These notes report only estimates from a machine-learned model of what the named methods would give, not calculations or measurements. Some random noise has been added.

With the ML-predicted r2SCAN functional, the interface segregation energy for Sc at an interstitial site at the junction of a-Tm$_{0.7}$Al$_{0.3}$O$_{0.91}$N$_{0.39}$ and SiGe$_{3}$(001) (remark: an idealized interface; a learned potential made the glass) works out to -5.1 eV.
With the ML-predicted r2SCAN functional, the interfacial dopant segregation energy for the Au interstitial at the interface between Re and SiGe(110) (remark: an idealized interface) works out to about -2.2 eV.
Question: For the PdSi/Si(110) heterointerface hosting one B atom in an interstitial position (remark: an idealized interface), what is the segregation energy per dopant atom in ML-predicted r2SCAN? Answer: about -3.1 eV.
The bulk-to-interface transfer energy (dopant energy at the best interface site minus that in the semiconductor) obtained with ML-predicted r2SCAN for the B_i defect at the boundary between Si(001) and a film of Ir (fcc) (remark: an idealized interface) is about -3.7 eV.
Applied to the N-on-Si substitution located at the Si(001)/Os boundary (remark: an idealized interface), ML-predicted r2SCAN gives the interfacial dopant segregation energy as -2.2 eV.
